Properties predicted by machine learning for real and hypothetical materials

Calculations on AlO6Ra2Ta (Fm-3m, cubic) with ML-HSE06 yield an electronic permittivity of 4.21.